Estimated by a model fitted to DFT

a Ni3C(01-12) [R-3c]/TiTe2(0001) [P-3m1] junction was studied in ML-estimated r2SCAN+rVV10, where its interface separation energy equals 1.77 J/m².
a CdZnTe2(112) [P-4m2] [zincblende (110)]/MgI2(0001) [P-3m1] junction was studied in ML-estimated r2SCAN+rVV10, where its interface separation energy equals 0.15 J/m².
Within ML-estimated r2SCAN+rVV10, a Ta2Si(112) [I4/mcm]/Nb(100) [Im-3m] junction is found to have an interface separation energy of 4.29 J/m².
a Cu(110) [Fm-3m]/ScAlO3(001) [Pnma] junction was studied in ML-estimated r2SCAN+rVV10 (remark: this method failed a lab check: work of separation), where its interface separation energy equals 1.31 J/m².